Surrogate-model predictions

Mg on Ca's site next to interstitial Ca in CaF2 in Fm-3m was studied in estimated HSE, where its Eb (Mg(Ca)⁰ + Ca(i)⁰ -> (Mg(Ca)-Ca(i))⁰, positive means attraction) equals 1.21 eV.
Within ML-estimated HSE, the indium-aluminum pair (In(Ga)–Al(In)) in InGaZnO4 in P2/m (compositionally ordered alloy) is found to have an Eb (EF at midgap, positive means attraction) of 0.1 eV.
Within ML-estimated HSE, diffusion of interstitial bromine in rhombohedral LiTaO3 (q=-1) is found to have a migration barrier of 1.1 eV.
Within ML-predicted HSE, the tin-potassium pair (Sn(Ga)–K(Ga)) in zinc-blende GaAs is found to have an Eb (K(Ga)⁻ + Sn(Ga)⁺ -> (K(Ga)-Sn(Ga))⁰, positive means attraction) of 0.35 eV.
A vacancy of Ge next to interstitial C in α-quartz GeO2 in P3121 was studied in surrogate HSE (remark: shallow levels aren't counted), where its (2+/+) charge transition level above the VBM equals 1.07 eV.
The carbon-carbon pair (C(Y)–C(Y)) in cubic Y2O3 in Ia-3 was studied in estimated HSE (remark: shallow levels aren't counted), where its (0/2-) charge transition level above the VBM equals 3.97 eV.
Te on C's site next to interstitial Cu in C in Fd-3m was studied in ML-HSE, where its Eb (Te(C)²⁺ + Cu(i)⁺ -> (Te(C)-Cu(i))³⁺, positive means attraction) equals -2.01 eV.
The vacancy-antimony pair (V(Si)–Sb(Si)) in sinoite (Si2N2O) was studied in ML-HSE, where its Eb (Sb(Si)⁻ + V(Si)²⁻ -> (Sb(Si)-V(Si))³⁻, positive means attraction) equals 2.98 eV.
Vacancy-assisted diffusion of substitutional Re on Sn sites in rutile stannic oxide (q = -1) was studied in ML-r²SCAN, where its migration barrier equals 3.9 eV.
Cu on B's site next to I on N's site in BN in F-43m was studied in surrogate HSE (remark: shallow levels aren't counted), where its (0/-) charge transition level below the CBM equals 0.33 eV.
Within surrogate r²SCAN, diffusion of interstitial tantalum in zinc-blende CdTe (q=0) is found to have a migration barrier of 1.07 eV.
Hf migration by the interstitial mechanism in Y3Al5O12 in Ia-3d (garnet, charge +2) was studied in ML-r²SCAN, where its migration barrier equals 1.48 eV.
The sodium-tungsten pair (Na(i)–W(Hf)) in monoclinic HfO2 was studied in ML-estimated HSE, where its Eb (W(Hf)²⁺ + Na(i)⁺ -> (W(Hf)-Na(i))³⁺, positive means attraction) equals -0.21 eV.
The silicon-phosphorus pair (Si(Zr)–P(Zr)) in monoclinic ZrO2 was studied in estimated HSE, where its Eb (neutral pair from neutral constituents, positive means attraction) equals 0.7 eV.
The copper-cadmium pair (Cu(i)–Cd(Ga)) in beta-Ga2O3 was studied in estimated HSE, where its Eb (Cd(Ga)⁻ + Cu(i)²⁺ -> (Cd(Ga)-Cu(i))⁺, positive means attraction) equals 1.04 eV.
Diffusion of interstitial titanium in bulk 2H-WSe2 (q=+2) was studied in ML-r²SCAN, where its migration barrier equals 1.5 eV.